All values below are estimates from a machine-learned model of what the named method would give, not calculations or measurements. Some random noise has been added.

Entry for the Au interstitial paired with substitutional Nb on the Ga site in zinc-blende gallium arsenide (F-43m, No. 216): ML-estimated hybrid DFT (HSE06) pair binding energy (neutral pair from neutral constituents, energy cost of separating the pair) = 1.5 eV.
ML-estimated DFT (r2SCAN) | the Ir (001)/NaF (001) (rock salt type) junction incorporating chromium impurities at 3.2e14 cm⁻² (remark: not checked against measurements) | relaxed work of separation (cost per unit area of detaching the film, with the impurity on the more favourable face) | about 0.7 J m⁻²
Our ML-estimated DFT (r2SCAN) estimate of the segregation energy per atom (most stable interface position minus a position inside the semiconductor) for an extra titanium atom between lattice sites placed at the Ta-on-SiGe (110) interface (remark: an idealized interface) is -2.39 eV.
The entry for a single cobalt interstitial at the interface of Si (111) with an overlayer of Nb<sub>3</sub>In (remark: an idealized interface) records the ML-estimated DFT (r2SCAN) solute segregation energy (energy with the dopant at its preferred interface site less that with it in the semiconductor) as -2.7 eV.
In the case of Ru (0001) on Ta<sub>2</sub>O<sub>5</sub> (100) (B-type pentoxide type) with silicon at a dose of 2.5e14 cm^-2 between them (remark: this method failed a lab check: a work of adhesion's change between two substrates), the work of separation from ML-estimated r2SCAN+rVV10 is 0.9 J m⁻².
Question: For Ca on Ge's site next to Ni on Si's site in zinc-blende SiGe (F-43m, an ordered alloy), what is the binding energy (positive if they attract) (between neutral defects) in ML-estimated hybrid DFT (HSE06)? Answer: 1.68 eV.
In the ML-estimated DFT (r2SCAN) description of the Ni (111)/ZrO<sub>2</sub> (100) (polar orthorhombic hafnia structure) junction incorporating 10.4 sulfur atoms per square nanometre (remark: not checked against measurements), the relaxed work of separation is 0.1 J m⁻².
Next is one chromium atom in an interstitial position at the interface between ZrGe<sub>2</sub> (C49) and Ge (110) (remark: an idealized interface), where ML-estimated DFT (r2SCAN) puts the segregation energy (negative when the best interface site is more stable than a site inside the semiconductor) at about -2.32 eV.
At the ML-estimated DFT (r2SCAN) level, the interfacial segregation energy for boron occupying one Si site at the interface that SiGe (001) forms with LaSi<sub>2</sub> (remark: an idealized interface) is about -0.5 eV.
For one cobalt atom in an interstitial position added to the vacancy-centred Sb2V cluster in diamond-cubic Ge, we find the ML-estimated hybrid DFT (HSE06) trapping energy (energy released when the neutral cluster binds one more neutral interstitial) to be 2.9 eV.
In ML-estimated hybrid DFT (HSE06), the pairing energy (> 0 is attractive) for neutral pair from neutral constituents associated with a bromine-on-tellurium substitution paired with a phosphorus-on-cadmium substitution (Br_Te–P_Cd) in CdTe is 0.8 eV.
